Estimates from a network trained on simulations (not calculations).

When tetragonal LaZn2PN4 (I-42m) is calculated with ML-DFT-r2SCAN, the static dielectric constant ε0 is 16.9. When a-(WO3)0.51(SnO2)0.26(ZnO)0.23 is calculated with ML-r²SCAN+rVV10 (remark: a learned potential made the glass), the Young's modulus E is 59 GPa.